Machine-learning estimates, not calculations

Task: estimate the ML-HSE06 result for the Cu<sub>i</sub>-Cu<sub>i</sub> complex in monoclinic HfO<sub>2</sub>.
Answer: pair binding energy (positive means attraction) for Cu<sub>i</sub>[-1] + Cu<sub>i</sub>[-1] -> (Cu<sub>i</sub>–Cu<sub>i</sub>)[-2] 0.46 eV

Task: estimate the ML-HSE06 result for the W<sub>Zr</sub>-La<sub>Zr</sub> complex in monoclinic ZrO<sub>2</sub>.
Answer: pair binding energy (positive means attraction) for La<sub>Zr</sub>[-1] + W<sub>Zr</sub>[-1] -> (La<sub>Zr</sub>–W<sub>Zr</sub>)[-2] 0.01 eV

Q: What does ML-predicted HSE06 give for the Be<sub>i</sub>-O<sub>C</sub> complex in 4H-SiC?
A: The pair binding energy (positive means attraction) for O<sub>C</sub>[+1] + Be<sub>i</sub>[0] -> (O<sub>C</sub>–Be<sub>i</sub>)[+1] is 1.21 eV.

Q: What does surrogate HSE06 give for interstitial C next to interstitial Fe in diamond cubic Si (Fd-3m)?
A: The pair binding energy (positive means attraction) for C<sub>i</sub>[-1] + Fe<sub>i</sub>[0] -> (C<sub>i</sub>–Fe<sub>i</sub>)[-1] is 1.47 eV.

Task: estimate the ML-estimated HSE06 result for Ge on Si's site next to Ta on Si's site in β-Si3N4 (P63/m).
Answer: pair binding energy (positive means attraction) for Ge<sub>Si</sub>[0] + Ta<sub>Si</sub>[-1] -> (Ge<sub>Si</sub>–Ta<sub>Si</sub>)[-1] 0.8 eV

Q: What does ML-HSE06 give for the Ca<sub>In</sub>-C<sub>O</sub> complex in bixbyite In<sub>2</sub>O<sub>3</sub>?
A: The pair binding energy (positive means attraction) for C<sub>O</sub>[+2] + Ca<sub>In</sub>[-1] -> (C<sub>O</sub>–Ca<sub>In</sub>)[+1] is 1.18 eV.